ML estimates for possibly hypothetical materials.

Calculations on MgAg5Ga6 (C2/m) with ML-r2SCAN yield a dip reflectivity R_dip of 73.9 %.
Calculations on La4Sb2N (I4/mmm) with ML-r2SCAN+rVV10 yield a dip reflectivity R_dip of 26.5 %.